Estimates, from a fitted model

ML-estimated melting point [kelvin]
AgGeNO, 1208
CsYbF4, 1294
Rb2PbBr6, 733
Cs5Er3H14, 901
Ho2Zr2O7, 2556
Rb2Tb3OsI9Br6, 773
ScSGeN, 1491
BaCS3, 1001